A fitted model's guesses for materials that may not exist

1. Os(0001)/AlF$_3$(01−12) interface: ML-r²SCAN+rVV10 with HSE06 band edges electron barrier 2.42 eV
2. Ni(111) on NaCl(001) (rock salt structure): ML-r²SCAN+rVV10 with HSE06 band edges electron barrier 2.73 eV
3. Mo(110)/WO$_3$(−101) interface: ML-r²SCAN+rVV10 with HSE06 band edges electron barrier -0.07 eV
4. Y(0001)/MgGa$_2$O$_4$(001) interface: ML-r²SCAN+rVV10 with HSE06 band edges electron barrier 0.50 eV
5. W(110)/rutile-type GeO$_2$(101) interface: ML-r²SCAN+rVV10 with HSE06 band edges electron barrier 0.50 eV
6. Mo(110)/YAlO$_3$(010) interface: ML-r²SCAN+rVV10 with HSE06 band edges electron barrier 3.52 eV
7. Co(0001)/ThO$_2$(110) interface: ML-r²SCAN+rVV10 with HSE06 band edges electron barrier 2.95 eV
8. Tl(0001)/CaZrO$_3$(001) interface: ML-r²SCAN+rVV10 with HSE06 band edges electron barrier 1.81 eV
9. Au(001)/Sr$_2$TiO$_4$(001) interface: ML-r²SCAN+rVV10 with HSE06 band edges electron barrier 1.66 eV
10. Au(111) on CaMoO4(001) (scheelite structure): ML-r²SCAN+rVV10 with HSE06 band edges electron barrier 1.17 eV
11. CuAu(101)/BaF$_2$(111) interface: ML-r²SCAN+rVV10 with HSE06 band edges electron barrier 3.85 eV
12. Ti(0001) on ZnF2(110) (rutile structure): ML-r²SCAN+rVV10 with HSE06 band edges electron barrier 1.13 eV
13. Ir(001) on CaF2(110) (fluorite structure): ML-r²SCAN+rVV10 with HSE06 band edges electron barrier 4.88 eV
14. K(110)/LaScO$_3$(100) interface: ML-r²SCAN+rVV10 with HSE06 band edges electron barrier 1.42 eV
15. Cu(001) on SnO2-ended BaSnO3(001) (cubic perovskite structure): ML-r²SCAN+rVV10 with HSE06 band edges electron barrier -0.05 eV
16. Sn(100)/CaF$_2$(110) interface: ML-r²SCAN+rVV10 with HSE06 band edges electron barrier 4.35 eV